These calculated values have been blurred a little, so none is exact

Task: estimate the approximate HSE06 result for a vacancy on the O sublattice next to one H atom in an interstitial position in MgO [Fm-3m] (remark: the atom fills the vacancy; at or just beyond a band edge in HSE06).
Answer: transition level below conduction band (+1/-1) -0.12 eV